Surrogate-model predictions for materials that may not exist (not first-principles results).

When EuO2Rb (No. 62) is calculated with ML-r²SCAN, the longitudinal sound speed is 4.30 km/s.
When AgGaS4Si (No. 121) is calculated with ML-r²SCAN, the longitudinal sound speed is 4.52 km/s.
When Cu3Ir2Pd9V2 (No. 216) is calculated with ML-r²SCAN, the longitudinal sound speed is 5.03 km/s.
We ran ML-r²SCAN on NiP2Ta (No. 62) and found that its longitudinal sound speed is 6.09 km/s.